Rough figures, taken from calculations and perturbed at random

Q: What does approximate HSE06 give for a P–vacancy defect pair (PSi–VO) in zircon-type hafnium silicate?
A: The E(-1/-3) - E_VBM is 5.73 eV.

Q: What does approximate HSE06 give for a C–H defect pair (C_{O}–Hᵢ) in m-zirconia (remark: C_O–H_i(+7) may not be converged; C_O–H_i(+5) may not be converged)?
A: The E(+7/+5) - E_VBM is 2.21 eV.

Q: What does approximate HSE06 give for a Mg–O defect pair (MgSi–OC) in 4H-silicon carbide (remark: at or just beyond a band edge in HSE06)?
A: The E(+2/+1) - E_VBM is 0.23 eV.

Task: estimate the approximate HSE06 result for a S–S defect pair (SC–SC) in diamond (carbon).
Answer: E(-1/-2) - E_VBM 5.68 eV

Q: What does approximate HSE06 give for a Mg–Cu defect pair (Mg_{Al}–Cuᵢ) in α-alumina (remark: Mg_Al–Cu_i can rearrange into a lower defect)?
A: The E(+1/0) - E_VBM is 3.32 eV.

Q: What does approximate HSE06 give for a La–Ti defect pair (LaZr–TiHf) in monoclinic HZO (HfZrO₄) in Pc, No. 7 (chemically ordered alloy)?
A: The E(0/-1) - E_VBM is 0.7 eV.

Task: estimate the approximate HSE06 result for a B–Zn defect pair (BSi–ZnSi) in silicon (Si).
Answer: E(-1/-2) - E_VBM 0.89 eV

Q: What does approximate HSE06 give for an O–H defect pair (O_{F}–Hᵢ) in fluorite calcium fluoride?
A: The E(0/-2) - E_VBM is 8.52 eV.